Calculated results with some random noise added

[approximate HSE06] β-Ga2O3 in C2/m, Mg on Ga's site next to a vacancy of Ga (remark: Mg_Ga–v_Ga(-4) may not be converged; Mg_Ga–v_Ga can rearrange into a lower defect; v_Ga can rearrange into a lower defect): E_bind (Mg_{Ga}^{-} + V_{Ga}^{3-} -> (Mg_{Ga}-V_{Ga})^{4-}, isolated defects minus complex) = -0.97 eV